LaAlO3/K0.5Ag0.5TaO3 on BaTiO3(001) was studied in an ML model of a dielectric-dependent hybrid with spin–orbit coupling (remark: this method failed a lab check), where its hole barrier from the first layer into the second layer equals -0.1 eV.
amorphous As12P11S77 was studied in ML-r²SCAN+rVV10 (remark: a learned potential made the glass), where its E_form equals 0.0 eV/atom.
monoclinic Sr2PtScO6 (C2/m) was studied in ML-r²SCAN, where its ωp equals 1.8 eV.
the trigonal Cs4PtZr4O12 (01-12) surface (P-3m1) was studied in ML-r²SCAN, where its surface energy equals 0.7 J/m².